Sc5Si3 on GaAs(110) by ML-r2SCAN with HSE06 band edges (remark: this method failed a lab check) → ΦBn 0.42 eV
Ta2C(01−12)/CoAl(110) interface by ML-r2SCAN+rVV10 (remark: this method failed a lab check) → work of separation 3.54 J/m²
LaBiAl2O6(110) slab in Cmc2_1 by ML-r2SCAN → ionisation energy 6.18 eV
Re3Lu on amorphous ZrO2 by ML-r2SCAN (remark: a learned potential made the glass; this method failed a lab check) → EWF 3.66 eV
HfGe on Cd2SeTe(110) by ML-r2SCAN → interfacial energy per unit area (γ_int) 0.54 J/m²
Hg0.25Cd0.5Mg0.25S0.5Se0.375Te0.125/AlxGa1−xSb (x = 0.875) on ZnTe(110) by ML-HSE06 + SOC (remark: this method failed a lab check) → ΔEc (Al0.875Ga0.125Sb relative to Hg0.25Cd0.5Mg0.25S0.5Se0.375Te0.125) 1.23 eV
hexagonal NiSb(10-10) deposited on orthorhombic SrCO3(100) by ML-r2SCAN+rVV10 with HSE06 band edges (remark: this method failed a lab check) → ΦBn 3.55 eV
In0.25Al0.75Sb/In0.3125Al0.375Ga0.3125Sb on AlSb(110) by ML-HSE06 + SOC (remark: this method failed a lab check) → ΔEv (In0.25Al0.75Sb relative to In0.3125Al0.375Ga0.3125Sb) -0.18 eV
HoSiMg(013) slab in Pnma by ML-PBEsol → work function φ 3.62 eV
Ga3SnCN3 in Pmn2_1 by ML-r2SCAN+rVV10 → E_f -0.31 eV/atom
YRh16Pd7 in P1 by ML-r2SCAN → estimated Eg 0.00 eV
InIr3Ge2 in P6/mmm by ML-r2SCAN → plasma energy 5.76 eV